Neural-network predictions for real and hypothetical materials (not first-principles results)

amorphous SiO2/HfO2 with a mixed-oxide dipole layer (50% Lu, 50% Rb) was studied in ML-r²SCAN (remark: a learned potential made the glass; this method failed a lab check; the HfO2 is largely crystalline), where its change in threshold voltage equals -1.133 V.